Output of a DFT surrogate (not first-principles results)

tetragonal TiAl3 (112)/cubic ZnGa2O4 (110) stack; ML-r2SCAN+rVV10 (remark: this method failed a lab check); work of separation: 2.13 J/m²
body-centered tetragonal In (110)/orthorhombic RuAs2 (101) stack; ML-r2SCAN+rVV10 (remark: this method failed a lab check); work of separation: 1.76 J/m²
rhombohedral PdCoO2 (0001)/cubic BaSnO3 (100) stack; ML-r2SCAN+rVV10 (remark: this method failed a lab check); work of separation: 2.77 J/m²
tetragonal BaCu2O2 (001)/cubic ZnGa2O4 (100) stack; ML-r2SCAN+rVV10 (remark: this method failed a lab check); work of separation: 1.93 J/m²
Fd-3m La2Zr2O7(110) on Pn-3m Ag2O(110); ML-r2SCAN+rVV10 (remark: this method failed a lab check); work of separation: 1.07 J/m²
rutile RuO2 (100)/cubic InP (100) stack; ML-r2SCAN+rVV10 (remark: this method failed a lab check); work of separation: 1.89 J/m²
cubic FeNi3 (100)/cubic Si (100) stack; ML-r2SCAN+rVV10 (remark: this method failed a lab check); work of separation: 4.18 J/m²
cubic ZrRh3 (111)/rhombohedral CdCN2 (01-12) stack; ML-r2SCAN+rVV10 (remark: this method failed a lab check); work of separation: 1.74 J/m²
cubic LaAlO3 (110)/SiO2 (101) (P41212) stack; ML-r2SCAN+rVV10 (remark: this method failed a lab check); work of separation: 2.74 J/m²
tetragonal InGaSb2 (100) [zincblende (110)]/monoclinic MnPS3 (001) stack; ML-r2SCAN+rVV10 (remark: this method failed a lab check); work of separation: 0.21 J/m²
anti-ThCr2Si2-type Gd2BiO2 (001)/tetragonal PbTiO3 (100) stack; ML-r2SCAN+rVV10 (remark: this method failed a lab check); work of separation: 2.56 J/m²
orthorhombic CaCl2 (110)/rhombohedral SrCN2 (01-12) stack, coincidence cell 2; ML-r2SCAN+rVV10 (remark: this method failed a lab check); work of separation: 0.61 J/m²
trigonal Sb2Te (0001)/cubic Si (110) stack; ML-r2SCAN+rVV10 (remark: this method failed a lab check); work of separation: 1.08 J/m²
orthorhombic Co2Si (100)/cubic Ir (100) stack, coincidence cell 4; ML-r2SCAN+rVV10 (remark: this method failed a lab check); work of separation: 5.52 J/m²
orthorhombic CaCl2 (110)/cubic BaZrO3 (100) stack; ML-r2SCAN+rVV10 (remark: this method failed a lab check); work of separation: 0.67 J/m²
tetragonal ZrO2 (001)/orthorhombic Ca2Si (100) stack; ML-r2SCAN+rVV10 (remark: this method failed a lab check); work of separation: 1.04 J/m²